Estimated by a model fitted to DFT

Task: estimate the surrogate r2SCAN+rVV10 result for P21/m Ta2Se3(10-1) on P63/mmc Tl(10-11).
Answer: work of separation 0.61 J m⁻²

Task: estimate the surrogate r2SCAN+rVV10 result for strontium oxide (100) with a lutetium niobate (110) overlayer.
Answer: work of separation 0.98 J m⁻²

Q: What does surrogate r2SCAN+rVV10 give for Cmmm Ta5B6(010) on Pm-3m CoAl(110)?
A: The work of separation is 5.08 J m⁻².

Task: estimate the surrogate r2SCAN+rVV10 result for P63/mmc AuSn(0001) on Im-3m V(110).
Answer: work of separation 3.29 J m⁻²

Q: What does surrogate r2SCAN+rVV10 give for boron arsenide (110) with a V3Ge(110) overlayer (remark: this method failed a lab check: work of separation)?
A: The work of separation is 4.24 J m⁻².

Task: estimate the surrogate r2SCAN+rVV10 result for SrSn2As2(0001) with a LiGa(100) overlayer.
Answer: work of separation 0.59 J m⁻²

Q: What does surrogate r2SCAN+rVV10 give for sodium fluoride (100) with a cesium azide (100) overlayer?
A: The work of separation is 0.24 J m⁻².

Task: estimate the surrogate r2SCAN+rVV10 result for CaAgAs(10-10) with a chromium antimonide (0001) overlayer (remark: this method failed a lab check: work of separation).
Answer: work of separation 1.57 J m⁻²

Task: estimate the surrogate r2SCAN+rVV10 result for NbAu2(11-20) with a diiron boride (101) overlayer.
Answer: work of separation 3.8 J m⁻²

Q: What does surrogate r2SCAN+rVV10 give for Fm-3m Rb2TeCl6(111) on P-3m1 MgCl2(0001)?
A: The work of separation is 0.19 J m⁻².

Q: What does surrogate r2SCAN+rVV10 give for P63/mmc Ti2InN(0001) on I4/mmm WSi2(101)?
A: The work of separation is 4.43 J m⁻².

Task: estimate the surrogate r2SCAN+rVV10 result for B13C2(01-12) with a niobium gallium carbide (0001) overlayer.
Answer: work of separation 4.83 J m⁻²

Task: estimate the surrogate r2SCAN+rVV10 result for tetragonal barium titanate (100) with a tantalum(100) overlayer (remark: this method failed a lab check: work of separation).
Answer: work of separation 3.03 J m⁻²

Q: What does surrogate r2SCAN+rVV10 give for bismuth oxyselenide (112) with a tetragonal molybdenum dioxide (101) overlayer (remark: this method failed a lab check: work of separation)?
A: The work of separation is 0.83 J m⁻².

Q: What does surrogate r2SCAN+rVV10 give for MgPd(110) with an Ir3Si(101) overlayer?
A: The work of separation is 3.56 J m⁻².

Task: estimate the surrogate r2SCAN+rVV10 result for cubic carbon(100) with a copper diselenide (001) overlayer (remark: this method failed a lab check: work of separation).
Answer: work of separation 1.52 J m⁻²

Q: What does surrogate r2SCAN+rVV10 give for Fd-3m HfMo2(100) on P4/mmm FePt(101)?
A: The work of separation is 3.98 J m⁻².

Task: estimate the surrogate r2SCAN+rVV10 result for the vanadium(110)/titanium monosilicide (001) (FeB type) interface (remark: this method has passed no lab check, and failed one on pairs that react).
Answer: work of separation 4.16 J m⁻²

Q: What does surrogate r2SCAN+rVV10 give for LiRhO2(10-14) with a zirconium silicon sulfide (001) overlayer (remark: this method failed a lab check: work of separation)?
A: The work of separation is 0.81 J m⁻².

Q: What does surrogate r2SCAN+rVV10 give for cadmium chloride (0001) with a CaMg2Sb2(0001) overlayer?
A: The work of separation is 0.28 J m⁻².

Task: estimate the surrogate r2SCAN+rVV10 result for Nb5Te4(110) with an iridium(110) overlayer.
Answer: work of separation 2.86 J m⁻²

Task: estimate the surrogate r2SCAN+rVV10 result for lead selenide (110) with a copper gallium telluride (110) overlayer.
Answer: work of separation 0.78 J m⁻²

Q: What does surrogate r2SCAN+rVV10 give for Fm-3m VN(100) on Fm-3m Ac(111)?
A: The work of separation is 1.86 J m⁻².

Q: What does surrogate r2SCAN+rVV10 give for ScRh3(100) with a CoGa3(001) overlayer?
A: The work of separation is 4.87 J m⁻².